Ba2LaMn4Au3 [P-4m2] was studied in ML-r2SCAN, where its bulk modulus equals 48.2 GPa.
Within ML-r2SCAN, SrCr6S8 [R-3] is found to have a bulk modulus of 54 GPa.
Within ML-r2SCAN, CsRbTcF6 [P4/mmm] is found to have a bulk modulus of 27.1 GPa.
SrAgInSn2 [P2] was studied in ML-r2SCAN, where its bulk modulus equals 48.2 GPa.